Throughout this document, values are a machine-learned model's estimates of what the named functional would produce, not calculations or measurements. Some random noise has been added.

For the binding energy (positive if they attract) (between neutral defects) of a nearest-neighbor Bi_Sb–F_Sb pair in GaSb, estimated DFT-HSE06 yields 0.20 eV.
Method: estimated DFT-r2SCAN; property: dopant segregation energy (positive if the dopant prefers the semiconductor interior to every interface site); structure: one Cr atom in an interstitial position at the interface of LaGe on Si(111) (remark: an idealized interface); value: about -1.8 eV.
Within the estimated DFT-HSE06 approximation, the capture energy (drop in energy on adding one neutral interstitial to the neutral cluster) for the defect in diamond-cubic Ge (#227) made by adding N at an interstitial site to a single BV defect takes the value 3.76 eV.
For B at a substitutional site next to Zn at a substitutional site (B_Ge–Zn_Ge) in germanium (Ge), estimated DFT-HSE06 gives the binding energy (positive if they attract) (between neutral defects) as 0.47 eV.
What does estimated DFT-HSE06 give for the pair binding energy (neutral charge states, negative if unbound) of monolayer MoTe2 containing substitutional Mg on the Te site and the Na adatom as nearest neighbours? 1.69 eV.
Based on estimated DFT-HSE06, the association energy (energy released on pairing) for neutral defects for a complex of substitutional Na and Mn at an interstitial site (Na_Ge–Mn_i) in α-germanium is estimated at 2.23 eV.
What does estimated DFT-HSE06 give for the binding energy (positive if they attract) (between neutral defects) of the N–Zr complex (N_i–Zr_Ca) in fluorite calcium fluoride? 6.09 eV.
What does estimated DFT-HSE06 give for the complex binding energy (neutral pair from neutral constituents, positive if bound) of a silver–chlorine defect pair (Agᵢ–Clᵢ) in rhombohedral perovskite LAO? about 4.4 eV.
In the case of a vacancy of Zr next to As on Hf's site in HfZrO4 (Pc, an ordered alloy), the binding energy of the complex (neutral pair from neutral constituents, positive = bound) from estimated DFT-HSE06 is about 4.07 eV.
The estimated DFT-r2SCAN prediction for the interface segregation energy (lowest-energy interface site minus semiconductor bulk site) of Pt on Si(001) with a single Cu interstitial at the interface (remark: an idealized interface) is -1.72 eV.
